Estimated by a model fitted to DFT

At the ML-estimated r2SCAN+rVV10 level, SrCN<sub>2</sub>(01-12) deposited on CaZrO<sub>3</sub>(100) shows an ideal work of separation (W<sub>sep</sub>) of 1.29 J/m^2.

At the ML-estimated r2SCAN+rVV10 level, MnPd(001) deposited on Pt<sub>2</sub>Te<sub>3</sub>(0001) shows an ideal work of separation (W<sub>sep</sub>) of 1.67 J/m^2.

According to ML-estimated r2SCAN+rVV10, P42/mnm Bi2MgO6(100) on Fm-3m CaSe(100) has an ideal work of separation (W<sub>sep</sub>) of 1.35 J/m^2.

According to ML-estimated r2SCAN+rVV10, Mo(100) deposited on Nb<sub>3</sub>Si(100) has an ideal work of separation (W<sub>sep</sub>) of 4.73 J/m^2.